Estimated by a model fitted to DFT

Compound & Symmetry & Case & Functional & Result \\
\hline
4H-SiC & - & Si_i interstitial beside a fluorine atom occupying a carbon site & ML-predicted HSE06 & association energy for F_C(0) + Si_i(-1) → F_C–Si_i(-1) 5 eV \\
In2O3 & - & Se atom at an interstitial site with charge +2, bixbyite & estimated r2SCAN & migration barrier 1.36 eV \\
ZrO2 & - & interstitial Bi atoms [+5], tetragonal & estimated r2SCAN & rate-limiting migration barrier 2.84 eV \\
monoclinic HfO2 & P21/c & Cu_i interstitial beside a copper atom occupying a hafnium site & ML-predicted HSE06 & binding energy for all-neutral constituents 6.75 eV \\
wurtzite ZnO & P63mc & Ba_Zn-Co_i pair & ML-HSE06 & equilibrium binding energy at the conduction band's bottom 0.01 eV \\
wurtzite AlN & - & nearest-neighbour configuration of a single Ga atom replacing Al and a single Ta atom replacing Al & surrogate HSE06 & binding energy associated with Ga_Al(0) + Ta_Al(-2) → Ga_Al–Ta_Al(-2) 0.19 eV \\
θ-Al2O3 & - & La on Al's site next to interstitial Be & surrogate HSE06 & binding energy of the +2 complex 0.32 eV \\
HfZrO4 & Pc & Ga on Zr's site next to Ge on Zr's site, an ordered alloy & ML-predicted HSE06 & association energy for Ga_Zr(0) + Ge_Zr(+1) → Ga_Zr–Ge_Zr(+1) 0.43 eV \\